These notes report only estimates from a machine-learned model of what the named methods would give, not calculations or measurements. Some random noise has been added.

The ML-estimated r2SCAN functional places the energy of segregation (dopant at the optimal interface site minus dopant in the semiconductor) for the Zn_i defect at the LaNi3/Si(111) interface (remark: an idealized interface) at about -2.40 eV.
In the case of one Sn atom in place of a host Si atom where Rh2Si (Co2Si type) meets Si(111) (remark: an idealized interface), the segregation energy per atom (most stable interface position minus a position inside the semiconductor) from ML-estimated r2SCAN is -0.2 eV.
The ML-estimated r2SCAN interface segregation energy (lowest-energy interface site minus semiconductor bulk site) for Bi occupying one Si site at the SiGe(001) face beneath a layer of amorphous La0.9Ga0.1O1.5 (remark: an idealized interface; a learned potential made the glass) is about -0.5 eV.
For one As atom in place of a host Si atom in the interfacial region of Ni3Si (Cu3Au type)/SiGe(001) (remark: an idealized interface), the ML-estimated r2SCAN dopant segregation energy (best interface site relative to the semiconductor interior, negative if the interface is preferred) is -1.3 eV.
Checked the ML-estimated r2SCAN energy of segregation (dopant at the optimal interface site minus dopant in the semiconductor) for Bi occupying one Ge site at the buried interface of amorphous La0.6Al0.4O1.5-covered Ge(001) (remark: an idealized interface; a learned potential made the glass) and got -0.09 eV.
Question: For an extra Hf atom between lattice sites where CuAl2 meets Si(001) (remark: an idealized interface), what is the segregation energy in ML-estimated r2SCAN? Answer: about -3.1 eV.
For an extra vanadium atom between lattice sites in the interfacial region of TiSi/Ge(111) (remark: an idealized interface), ML-estimated r2SCAN gives the best-site segregation energy as -2.19 eV.
The interface segregation energy (lowest-energy interface site minus semiconductor bulk site) that ML-estimated r2SCAN assigns to V5Si3 (relaxed from COD 1539602) on SiGe(110) with one Na atom in an interstitial position at the interface (remark: an idealized interface) is about -1.7 eV.
In this work, the dopant segregation energy for the Zr_i defect at an interface site in the TiSi2/Ge(110) stack (remark: an idealized interface) at the ML-estimated r2SCAN level is -2.9 eV.
For Te on the Ge sublattice at the boundary between Ge(001) and a film of ScSi (remark: an idealized interface), the ML-estimated r2SCAN best-site segregation energy is -2.5 eV.
What does ML-estimated r2SCAN give for the interfacial segregation energy of one Ni atom in an interstitial position located at the Ge(001)/TaN boundary (remark: an idealized interface)? -1.9 eV.
ML-estimated r2SCAN puts the interfacial dopant segregation energy for the Nb_i defect placed at the GdSi2-on-Ge(111) interface (remark: an idealized interface) at about -2.37 eV.
The ML-estimated r2SCAN interfacial segregation energy (energy at the preferred interface site, taking the semiconductor interior as zero) for an extra O atom between lattice sites at the boundary between Si(110) and a film of Ta5B6 (remark: an idealized interface) is 0.11 eV.
The segregation energy obtained with ML-estimated r2SCAN for S occupying one Ge site at the plane of contact between RhSi (FeSi type) and Ge(110) (remark: an idealized interface) is about -2.1 eV.
